Predictions of a model fitted to DFT for real and hypothetical materials (not simulated directly)

According to an ML model of the study of a defect (r2SCAN+rVV10, against HSE06's band edges), N_O in V2O5 in Pnma, #62 (remark: further charges may be stable) has a defect's formation energy in mid-gap, under the growth that favours it of 3.62 eV. According to ML-r²SCAN, largely disordered RuSr in contact with amorphous HfSiO4 (remark: a learned potential made the glass; this method failed a lab check) has an effective work function of 3.63 eV. At the ML-PBE0 level, Fe24Ge5TcO48 in P2/m shows an energy of formation of -1.70 eV/atom. At the ML-r2SCAN with HSE06 band edges level, N-terminated diamond(001) covered by PtTe2 (remark: this method failed a lab check) shows an electron barrier of 3.25 eV. At the ML-r²SCAN level, LaSc4Zn3P2O14 in P42/mnm, #136 shows a mean linear thermal expansion at 300 K of 7.6 ppm/K. At the ML-r²SCAN level, amorphous Hf19.2Al9.8La7.2O63.8 (remark: a learned potential made the glass) shows a static dielectric constant of 17.8. According to ML-r²SCAN, BeSnO3 in R-3c, #167 has a bulk modulus of 207 GPa. According to ML-HSE06, amorphous germanium-arsenic-selenium (10 at.% Ge, 64 at.% As and 26 at.% Se) (remark: a learned potential made the glass) has a predicted gap without tail states of 1.78 eV. According to ML-r2SCAN with HSE06's shift, amorphous Ti60Co40 oxide (remark: a learned potential made the glass; this method failed a lab check) has a predicted Tauc gap of 3.86 eV. At the ML-r2SCAN+U level, Ba2FeScO6 in P63mc, #186 shows a predicted band gap of 1.37 eV. At the ML-r2SCAN+rVV10 level, the Mo(111)/1L arsenene contact shows a unrelaxed work of separation of 4.41 J/m². According to ML-r2SCAN+rVV10 with HSE06 band edges, O on Se's site in K2GeSe3 in P-1 (in the growth that favours it most) (remark: further charges may be stable) has a formation energy with Fermi level in mid gap of 0.52 eV.